Estimated by a model fitted to DFT

| Compound | Method | W_sep [J/m2] |
|---|---|---|
| hexagonal Tc (0001) covered by cubic ZrN (100) | estimated r²SCAN+rVV10 | 3.19 |
| P-3m1 Hf2N2S(0001) on R3m InSe(0001) | estimated r²SCAN+rVV10 | 0.27 |